ML-r²SCAN predicts that the (111) facet of strontium niobium oxide (SrNb$_{2}$O$_{6}$) [Pbcn, orthorhombic] has an ionisation energy of 6.96 eV.

ML-GGA-PBEsol gives the (110) facet of yttrium scandium germanide (YScGe$_{2}$) [Amm2, orthorhombic] a surface formation energy of 1.16 J/m².

ML-r2SCAN+rVV10 gives the (40$\bar{1}$) facet of manganese chromium selenide (Mn$_{2}$CrSe$_{6}$) [C2/m, monoclinic] a work function of 5.66 eV.

ML-HSE06+SOC gives Mg0.3125Zn0.6875O/GaP on In0.0625Al0.6875Ga0.25N(0001) (remark: this method failed a lab check) a conduction-band edge of GaP above that of Mg$_{0.3125}$Zn$_{0.6875}$O of 0.04 eV.

ML-r²SCAN gives AlZr on top of amorphous Al$_{2}$O$_{3}$, interfacial oxygen 4.5 nm⁻² (remark: a learned potential made the glass; this method failed a lab check) a gate electrode EWF of 3.69 eV.

ML-r²SCAN gives Rb$_{6}$TeO$_{6}$ [R$\bar{3}$, rhombohedral] (at a temperature of 300 K) a k$_{L}$ (no isotope scattering) of 1.16 W/m-K.

ML-HSE predicts that amorphous Cu91Al9 oxynitride with 38% N (remark: a learned potential made the glass) has a predicted E$_{g}$ including tail states of 2.86 eV.

ML-r²SCAN predicts that amorphous Ge68Ti32 oxynitride with 50% N (remark: a learned potential made the glass) has an ε(0) of 15.1.

ML-HSE predicts that sodium uranium bromide (NaUBr$_{6}$) [C2, monoclinic] has a predicted energy band gap of 2.82 eV.

ML-r²SCAN gives amorphous 88.7Y$_{2}$O$_{3}$–11.3HfO$_{2}$ (mol%) (remark: a learned potential made the glass) an ε(0) of 18.5.

ML-r2SCAN+rVV10 predicts that amorphous 82TiO$_{2}$–18PbO (mol%) (remark: a learned potential made the glass) has an elastic modulus (E) of 94 GPa.

ML-HSE06+SOC gives the Al$_{0.8125}$In$_{0.1875}$P/Al$_{0.875}$Ga$_{0.125}$P$_{0.625}$Sb$_{0.375}$ interface, strained to Al$_{0.625}$Ga$_{0.375}$As (001) (remark: this method failed a lab check) a conduction-band edge of Al$_{0.875}$Ga$_{0.125}$P$_{0.625}$Sb$_{0.375}$ above that of In$_{0.1875}$Al$_{0.8125}$P of 0.22 eV.

ML-r2SCAN+rVV10 gives amorphous 64.9HfO$_{2}$–31.1La$_{2}$O$_{3}$–4.1Ta$_{2}$O$_{5}$ (mol%) (remark: a learned potential made the glass) an elastic modulus (E) of 105 GPa.

ML-r2SCAN+rVV10 predicts that Fm-3m K2Se(110) on P-3m1 CdCl2(0001) (remark: this method failed a lab check) has an ideal work of separation (W$_{sep}$) of 0.20 J/m².

an ML model of a dielectric-dependent hybrid+SOC predicts that the LaSc$_{0.5}$Al$_{0.5}$O$_{3}$/LaIn$_{0.75}$Al$_{0.25}$O$_{3}$ interface, strained to PrScO$_{3}$ (001) (remark: this method failed a lab check) has a valence-band edge of LaAl$_{0.5}$Sc$_{0.5}$O$_{3}$ above that of LaAl$_{0.25}$In$_{0.75}$O$_{3}$ of -0.20 eV.

ML-r2SCAN+rVV10 predicts that MnPt (101) on top of Ga$_{2}$AsP (001) [zincblende (100)] (remark: this method failed a lab check) has an ideal work of separation (W$_{sep}$) of 1.86 J/m².

ML-r2SCAN+rVV10 predicts that HgF$_{2}$·2H$_{2}$O [C2/m, monoclinic] has a hole effective mass of 2.35 m0.

ML-HSE06+SOC predicts that the In$_{0.6875}$Ga$_{0.3125}$As$_{0.5625}$P$_{0.4375}$/Ga$_{0.875}$In$_{0.125}$As interface, strained to InAs (001) (remark: this method failed a lab check) has a conduction-band edge of In$_{0.125}$Ga$_{0.875}$As above that of In$_{0.6875}$Ga$_{0.3125}$As$_{0.5625}$P$_{0.4375}$ of -0.07 eV.

ML-r2SCAN+U+rVV10 gives AlGaFe$_{2}$Au$_{2}$Cl$_{16}$ [I4mm, tetragonal] an average electron effective mass of 7.1 m0.

ML-r2SCAN+rVV10 with HSE06 band edges predicts that neon at an interstitial site ($\mathrm{Ne_{i}}$) in olivine-type Ca$_{2}$SiSe$_{4}$ (at the chemical potential limit most favorable to the defect) (remark: further charges may be stable) has a formation energy with the Fermi level at midgap of 1.12 eV.

ML-r2SCAN+rVV10 predicts that Sr4Be3Sb2P7 [Immm] has a predicted energy band gap of 0.00 eV.

ML-r2SCAN+rVV10 with HSE06 band edges predicts that the interface between Ba (110) and BaWO$_{4}$ (001) (scheelite type) has an n-type barrier height of 0.72 eV.

ML-HSE gives NdFeO$_{3}$ perovskite a high-frequency dielectric constant ε$_{∞}$ of 5.14.

ML-r2SCAN+rVV10 gives the (001) facet of rubidium platinum oxide (Rb$_{3}$PtO$_{2}$) [Pnnm, orthorhombic] (from the bulk band edges) an ionisation energy of 1.72 eV.

ML-r²SCAN predicts that the (0001) facet of silver scandium selenide (AgSc$_{2}$Se$_{3}$) [P$\bar{3}$m1, trigonal] has a r²SCAN adsorption energy of CO of -0.75 eV.

ML-r2SCAN+rVV10 gives Cu$_{3}$Ge (100) on top of Be (10$\bar{1}$1) (remark: this method failed a lab check) an ideal work of separation (W$_{sep}$) of 2.63 J/m².

ML-r2SCAN+rVV10 predicts that amorphous 78.6Ta$_{2}$O$_{5}$–21.4GeO$_{2}$ (mol%) (remark: a learned potential made the glass) has a density ρ of 7.09 g/cm^3.

ML-HSE predicts that amorphous Sb86Ta14 oxide (remark: a learned potential made the glass) has a predicted E$_{g}$ including tail states of 3.58 eV.

ML-r²SCAN predicts that the Sr-Sc-Ni compound SrScNi [Cmcm, orthorhombic] has an α$_{V}$/3 at 300 K of 16.1 10⁻⁶/K.

ML-r2SCAN+rVV10 with HSE06 band edges predicts that hexagonal BN (0001) on top of Rb$_{2}$PtS$_{2}$ (011) has a valence-band edge of BN above that of Rb$_{2}$PtS$_{2}$ of -3.29 eV.

ML-r2SCAN+rVV10 predicts that PrMg (110) on top of Pd$_{3}$P$_{2}$S$_{8}$ (0001) (remark: this method failed a lab check) has an ideal work of separation (W$_{sep}$) of 1.99 J/m².

ML-HSE06 with spin-orbit coupling where it matters, averaged at 300 K, over all directions gives barium palladium uranium oxide (Ba$_{2}$PdUO$_{6}$) [P6$_{3}$mc, hexagonal] an average hole effective mass (HSE06) of 3.3 m0.